ML-DFT-r2SCAN predicts that Ca₃VIn₂AgPd₆ (space group P4/mmm) has a plasma frequency of 3.20 eV.
ML-DFT-r2SCAN predicts that Sc₂Pt₂In (space group P4₂/mnm) has a plasma frequency of 3.66 eV.
ML-DFT-r2SCAN gives La₂Fe₂P₂N (space group C2/m) a plasma frequency of 1.57 eV.
ML-DFT-r2SCAN gives ErCr2Si2 (space group I4/mmm) a plasma frequency of 3.16 eV.
ML-DFT-r2SCAN predicts that Y₅Cd₆Ge₆Au₉ (space group P3) has a plasma frequency of 2.73 eV.
ML-DFT-r2SCAN predicts that CaIr₂P (space group I4₁/amd) has a plasma frequency of 2.67 eV.
ML-DFT-r2SCAN gives Sc₈PdIn₃ (space group P6₃mc) a plasma frequency of 0.99 eV.
ML-DFT-r2SCAN gives Sr₂RhZn₃ (space group Pmm2) a plasma frequency of 4.44 eV.
ML-DFT-r2SCAN predicts that LaMgCuZn (space group P4mm) has a plasma frequency of 4.48 eV.
ML-DFT-r2SCAN gives Sc₄ZrC₂N₃ (space group R-3m) a plasma frequency of 3.66 eV.
ML-DFT-r2SCAN predicts that ScIrCuIn (space group Pbcm) has a plasma frequency of 4.07 eV.
ML-DFT-r2SCAN gives LaGaSi₂ (space group P-3m1) a plasma frequency of 4.10 eV.
ML-DFT-r2SCAN gives Y₅Al₁₄Fe₇Sn₄Ir₂₁ (space group Pmm2) a plasma frequency of 2.26 eV.
ML-DFT-r2SCAN predicts that SrRh₂B₃ (space group I4/mmm) has a plasma frequency of 3.32 eV.
ML-DFT-r2SCAN predicts that RuY₃Be₁₆Al₄ (space group R3m) has a plasma energy in r2SCAN of 2.76 eV.
ML-DFT-r2SCAN gives Sc3Ru3SiSb2 (space group P-62m) a plasma frequency of 3.54 eV.
ML-DFT-r2SCAN gives Y₂Al₆Zn₆Pd₅Pt₅ (space group R3m) a plasma frequency of 4.35 eV.
ML-DFT-r2SCAN gives Eu₄SrTi₃N₆ (space group Im-3m) a plasma frequency of 1.09 eV.
ML-r²SCAN+rVV10 gives Nb₃Ni₈Hg₂C₃Se₁₀ (space group P2₁/m) a plasma frequency of 1.45 eV.
ML-DFT-r2SCAN gives Mn₂FeRh (space group F-43m) a plasma frequency of 3.90 eV.
ML-DFT-r2SCAN gives Y2Cr3SnB3Ir2 (space group P-3) a plasma frequency of 1.94 eV.
ML-DFT-r2SCAN predicts that YScZnAl (space group Pmmm) has a plasma frequency of 3.58 eV.
ML-DFT-r2SCAN predicts that SmMnGe (space group P4/nmm) has a plasma frequency of 1.06 eV.
ML-DFT-r2SCAN gives Ba₁₅Al₁₆Zn₂Sn₁₅Ru₁₂ (space group C2/m) a plasma frequency of 1.84 eV.
ML-DFT-r2SCAN gives Ti₂Ge (space group I4/mcm) a plasma energy in r2SCAN of 3.11 eV.
ML-r²SCAN+rVV10 gives Zr2Te (space group P4/nmm) a plasma frequency of 3.00 eV.
ML-DFT-r2SCAN gives Ti3Re23Si3 (space group Cm) a plasma frequency of 2.31 eV.
ML-DFT-r2SCAN gives CaGdHfZnGe2 (space group Fmmm) a plasma frequency of 2.46 eV.
ML-DFT-r2SCAN predicts that Hf₆NiSi₂ (space group P-62m) has a plasma frequency of 3.62 eV.
ML-DFT-r2SCAN gives Mg₆PdAu₅ (space group Immm) a plasma frequency of 7.92 eV.
ML-r²SCAN+rVV10, from the Fermi surface predicts that Mn₂Te₃ (space group Fdd2) has a mean plasma frequency of 2.25 eV.
ML-DFT-r2SCAN gives Zr₄C₃Se (space group P6₃/mmc) a plasma frequency of 2.67 eV.